ML estimates.

Calculations on Na2UOCl5 (space group I4mm) with ML-r2SCAN+U shifted to the HSE06 gap yield a refractive index at 589 nm (across c) of 1.7.
With ML-r2SCAN+rVV10, we obtain for Sr6Bi2NS (space group Fm-3m) an interband ε2 (1 eV) of 3.4.
Calculations on Sc2MoRu3 (space group Cmmm) with ML-r2SCAN yield an interband ε2 (0.5 eV) of 41.
With ML-r2SCAN, we obtain for CoIr4Ga5 (space group P4/mmm) a bulk over shear modulus of 2.8.